Approximate values: calculated results with some random noise added.

Note on migration of the tungsten interstitial in zinc blende BAs (F-43m, No. 216, q = 0) (remark: In r2SCAN the search met a form with two or more host atoms on other elements' sites, 2.8 eV under the path's top): barrier to long-range migration in three dimensions with approximate DFT-HSE06 is about 3.75 eV.
As for migration of the palladium interstitial in corundum Al2O3 (R-3c, No. 167, q = 0), the migration barrier in the (0 0 1) plane with approximate DFT-r2SCAN comes out at about 1.88 eV.
The barrier to long-range migration in three dimensions for diffusion of oxygen-site chlorine via oxygen vacancies in bixbyite In2O3 (Ia-3, No. 206, q = +3), according to approximate DFT-HSE06, is 2.2 eV.
The approximate DFT-HSE06 result for the barrier to long-range migration in three dimensions of Pt migration by the interstitial mechanism in InGaAs2 (P-4m2, ordered zinc-blende, charge 0) is 0.63 eV.
Property: barrier to long-range migration in three dimensions; system: migration of the boron interstitial in diamond-cubic C (Fd-3m, No. 227, q = +1); approximate DFT-r2SCAN value: about 0.53 eV.
The migration barrier in the (0 0 1) plane for migration of the hydrogen interstitial in wurtzite BeO (P6_3mc, No. 186, q = -1), according to approximate DFT-HSE06, is 1.36 eV.
Here the migration barrier along [0 0 1] for migration of the helium interstitial in β-Si3N4 (P6_3/m, No. 176, q = 0) is given by approximate DFT-r2SCAN as about 0.39 eV.
The predicted migration barrier in the (1 0 0) plane for S migration by the vacancy mechanism in HfO2 (P21/c, monoclinic, on O's site, paired with a vacancy of O, charge +2), using approximate DFT-HSE06, is about 2.7 eV.
The barrier to long-range migration in three dimensions that approximate DFT-r2SCAN assigns to migration of the hafnium interstitial in zinc blende BAs (F-43m, No. 216, q = +2) is 1.97 eV.
In the case of migration of the calcium interstitial in zinc blende BAs (F-43m, No. 216, q = +2), the barrier to long-range migration in three dimensions from approximate DFT-r2SCAN is about 1.70 eV.
We consider migration of the zinc interstitial in wurtzite AlN (P6_3mc, No. 186, q = +2), for which the approximate DFT-HSE06 migration barrier in the (0 0 1) plane is 0.87 eV.
Checked the approximate DFT-HSE06 migration barrier in the (0 0 1) plane for diffusion of selenium-site nitrogen via selenium vacancies in bulk 2H-WSe2 (P6_3/mmc, No. 194, q = +1) and got 3.46 eV.
We consider diffusion of aluminum-site gallium via aluminum vacancies in corundum Al2O3 (R-3c, No. 167, q = -3), for which the approximate DFT-HSE06 barrier to long-range migration in three dimensions is about 1.92 eV.
Estimated barrier to long-range migration in three dimensions for Pt migration by the interstitial mechanism in SiC (F-43m, 3C, charge +2) (approximate DFT-r2SCAN): about 2.29 eV.
